formula	symmetry	theory	result
Mg3Rb2F8	#12	ML-r2SCAN+U	net magnetization 0.00 μ_B/atom
RhScSi	#62	ML-DFT-r2SCAN	ρλ along the most favorable axis 19 ×10⁻¹⁶ Ω m²
CuI (10-10) (P63mc)/GaN (10-10) (P63mc) junction, lattice match 4	-	ML-r2SCAN+rVV10 with HSE06 band edges	conduction band offset ΔEc (positive if lower in GaN) 0.7 eV
BeHf3P2H4O11	#5	ML-r2SCAN+rVV10 shifted to the HSE06 gap	refractive index nc at 589 nm 1.8